Crystal  Symmetry  Theory  Remark  Result
CsMoBr6  R-3m  ML-r2SCAN+U  -  electron effective mass 1.49 electron masses
amorphous Ta47Si38La15 oxide  -  ML-r2SCAN  a learned potential made the glass  formation energy -3.07 eV/atom